La3AlSn in C2/m by ML-r2SCAN -> Ranganathan–Ostoja-Starzewski anisotropy index 1.04
Ga2BiTe in I4_1/amd by ML-r²SCAN+rVV10 -> Ranganathan–Ostoja-Starzewski anisotropy index 1.21
C4H7MgN3O6S in P-1 by ML-r²SCAN+rVV10 -> Ranganathan–Ostoja-Starzewski anisotropy index 4.2
La8In2Ga in C2/m by ML-r2SCAN -> Ranganathan–Ostoja-Starzewski anisotropy index 1.83
Pr2ZrTe5 in Pnma by ML-r2SCAN -> Ranganathan–Ostoja-Starzewski anisotropy index 0.198
Ba4Sc9Zn2Cu2Ni12 in R-3m by ML-r2SCAN -> Ranganathan–Ostoja-Starzewski anisotropy index 2.12
WTi6Sn4 in R-3m by ML-r2SCAN -> Ranganathan–Ostoja-Starzewski anisotropy index 0.83
Ca2Ti4Ni2Ge2O15 in P2_1/m by ML-r²SCAN+U -> Ranganathan–Ostoja-Starzewski anisotropy index 0.189
TaVGa2Ir2Mg2 in P-4m2 by ML-r2SCAN -> Ranganathan–Ostoja-Starzewski anisotropy index 1.51
Li4CrVO6 in C2 by ML-r²SCAN+U -> Ranganathan–Ostoja-Starzewski anisotropy index 0.64
Zr6BP2 in P-62m by ML-r2SCAN -> Ranganathan–Ostoja-Starzewski anisotropy index 0.064
Sr3GaZn2 in P4/mmm by ML-r2SCAN -> Ranganathan–Ostoja-Starzewski anisotropy index 0.34
Zn2PtAl3 in P63/mmc by ML-r2SCAN -> Ranganathan–Ostoja-Starzewski anisotropy index 0.44
Ca2AuGaSe4 in I-42m by ML-r²SCAN+rVV10 -> Ranganathan–Ostoja-Starzewski anisotropy index 3.2
Mg6AlN5 in P6_3/mcm by ML-r2SCAN -> Ranganathan–Ostoja-Starzewski anisotropy index 0.49
BeIr2Se4 in Fd-3m by ML-r2SCAN -> Ranganathan–Ostoja-Starzewski anisotropy index 0.101
ThSi2 in Cmmm by ML-r2SCAN -> Ranganathan–Ostoja-Starzewski anisotropy index 0.55
La3Y2Sc2 in I4/mmm by ML-r2SCAN -> Ranganathan–Ostoja-Starzewski anisotropy index 1.40
SrMoAs2In4 in Amm2 by ML-r2SCAN -> Ranganathan–Ostoja-Starzewski anisotropy index 0.75
Sr3Mn2O7 in I4/mmm by ML-r²SCAN+U -> Ranganathan–Ostoja-Starzewski anisotropy index 0.071
Y3FeZn2Al3 in P-62m by ML-r2SCAN -> Ranganathan–Ostoja-Starzewski anisotropy index 0.87
Ta2W3Re2Al2 in I4/mmm by ML-r2SCAN -> Ranganathan–Ostoja-Starzewski anisotropy index 0.104
Hg3Cd4Se4S3 in R-3m by ML-r²SCAN+rVV10 -> Ranganathan–Ostoja-Starzewski anisotropy index 1.03
Fe2GeSb in Pmmn by ML-r2SCAN -> Ranganathan–Ostoja-Starzewski anisotropy index 0.63
Tl2In in Immm by ML-r2SCAN -> Ranganathan–Ostoja-Starzewski anisotropy index 2.28
HfBRuSi in Pca21 by ML-r2SCAN -> Ranganathan–Ostoja-Starzewski anisotropy index 0.30
Ba2WN3 in P-1 by ML-r2SCAN -> Ranganathan–Ostoja-Starzewski anisotropy index 0.66
CoNiRhIr in R3m by ML-r2SCAN -> Ranganathan–Ostoja-Starzewski anisotropy index 0.68
Ge3Ni3In2Al in Amm2 by ML-r2SCAN -> Ranganathan–Ostoja-Starzewski anisotropy index 0.31
ScZr2Zn9 in R-3m by ML-r2SCAN -> Ranganathan–Ostoja-Starzewski anisotropy index 0.040
Sr2MgMoN4 in Pmmn by ML-r2SCAN -> Ranganathan–Ostoja-Starzewski anisotropy index 1.20
LaRhNGe2 in P-42m by ML-r2SCAN -> Ranganathan–Ostoja-Starzewski anisotropy index 0.186